| Crystal | Functional | Remark | Electron barrier [eV] |
|---|---|---|---|
| lead(100)/ML α-In<sub>2</sub>Se<sub>3</sub> (tetrahedral indium down) | ML-r2SCAN+rVV10 with HSE06 band edges | this method failed a lab check | 0.16 |
| iron(110)/ML arsenene | ML-r2SCAN+rVV10 with HSE06 band edges | this method failed a lab check | 0.79 |
| palladium(111)/ML palladium diselenide | ML-r2SCAN+rVV10 with HSE06 band edges | this method failed a lab check | 1.03 |
| monolayer Sb2Te3 on As(0001) | ML-r2SCAN+rVV10 with HSE06 band edges | this method failed a lab check | -0.11 |
| osmium(10-10)/ML palladium diselenide | ML-r2SCAN+rVV10 with HSE06 band edges | this method failed a lab check | 1.18 |
| monolayer BiOBr on As(01-12) | ML-r2SCAN+rVV10 with HSE06 band edges | this method failed a lab check | -0.21 |
| tantalum diselenide/ML molybdenum diselenide | ML-r2SCAN+rVV10 with HSE06 band edges | this method failed a lab check | 1.58 |
| tantalum nitride (100)/ML MoSSe (Se side down) | ML-r2SCAN+rVV10 with HSE06 band edges | this method failed a lab check | 0.45 |
| zirconium(0001)/ML lead iodide | ML-r2SCAN+rVV10 with HSE06 band edges | this method failed a lab check | 1.22 |
| rhodium(111)/ML zirconium diselenide | ML-r2SCAN+rVV10 with HSE06 band edges | this method failed a lab check | 0.41 |
| Cu<sub>3</sub>Au(111)/ML MoSSe (Se side down) | ML-r2SCAN+rVV10 with HSE06 band edges | this method failed a lab check | 0.76 |
| iridium(111)/ML platinum disulfide | ML-r2SCAN+rVV10 with HSE06 band edges | this method failed a lab check | 1.27 |
| hafnium(10-10)/ML tin monoxide | ML-r2SCAN+rVV10 with HSE06 band edges | this method failed a lab check | 1.90 |
| Cu<sub>3</sub>Au(111)/ML zirconium nitride chloride | ML-r2SCAN+rVV10 with HSE06 band edges | this method failed a lab check | 0.23 |
| monolayer PdSe2 on Zn(0001) | ML-r2SCAN+rVV10 with HSE06 band edges | this method failed a lab check | 0.72 |
| monolayer SnO on CuZn(110) | ML-r2SCAN+rVV10 with HSE06 band edges | this method failed a lab check | 1.44 |
| copper(111)/ML indium monoselenide | ML-r2SCAN+rVV10 with HSE06 band edges | this method failed a lab check | 0.23 |
| iridium ditelluride/ML hafnium diselenide | ML-r2SCAN+rVV10 with HSE06 band edges | this method failed a lab check | 0.30 |
| monolayer WSi2N4 on Re(10-10) | ML-r2SCAN+rVV10 with HSE06 band edges | this method failed a lab check | 0.76 |
| arsenic(01-12)/ML α-In<sub>2</sub>Se<sub>3</sub> (tetrahedral indium down) | ML-r2SCAN+rVV10 with HSE06 band edges | this method failed a lab check | 0.53 |
| Ta<sub>2</sub>Se/ML hafnium diselenide | ML-r2SCAN+rVV10 with HSE06 band edges | this method failed a lab check | 0.18 |
| aluminum(111)/ML hafnium disulfide | ML-r2SCAN+rVV10 with HSE06 band edges | this method failed a lab check | 0.28 |
| tungsten disilicide (110)/ML hafnium disulfide | ML-r2SCAN+rVV10 with HSE06 band edges | this method failed a lab check | 0.30 |
| monolayer BiOCl on Pb(110) | ML-r2SCAN+rVV10 with HSE06 band edges | this method failed a lab check | -0.34 |
| monolayer PdS2 on Zr(0001) | ML-r2SCAN+rVV10 with HSE06 band edges | this method failed a lab check | 1.37 |
| gold(110)/ML α-In<sub>2</sub>Se<sub>3</sub> (octahedral indium down) | ML-r2SCAN+rVV10 with HSE06 band edges | this method failed a lab check | -0.49 |
| zinc(10-10)/ML tin monosulfide | ML-r2SCAN+rVV10 with HSE06 band edges | this method failed a lab check | 0.94 |
| titanium disulfide/ML bismuth oxybromide | ML-r2SCAN+rVV10 with HSE06 band edges | this method failed a lab check | 1.07 |
| Nb<sub>2</sub>CS<sub>2</sub>/ML lead iodide | ML-r2SCAN+rVV10 with HSE06 band edges | this method failed a lab check | 1.57 |
| iron(110)/ML tin monosulfide | ML-r2SCAN+rVV10 with HSE06 band edges | this method failed a lab check | 0.95 |
| hafnium(0001)/ML gallium(II) sulfide | ML-r2SCAN+rVV10 with HSE06 band edges | this method failed a lab check | 1.67 |
| nickel disilicide (110)/ML gallium telluride | ML-r2SCAN+rVV10 with HSE06 band edges | this method failed a lab check | 0.86 |